Machine-learning estimates, not calculations

formula & functional & remark & ideal work of separation (W_sep) [J/m²] \\
\hline
cubic GeTe(100) deposited on PbFCl-type LaSF(101) & ML-r²SCAN+rVV10 & - & 0.9 \\
cubic NbO(110) deposited on tetragonal GeO2(110) & ML-r²SCAN+rVV10 & this method failed a lab check: work of separation & 1.9 \\